ML-HSE06 gives glassy Al2O3-Ga2O3-MgO-Ta2O5 (molar ratio 36.1:24.6:36.1:3.3) (remark: a learned potential made the glass) an estimated band gap (tail states included) of 4.69 eV.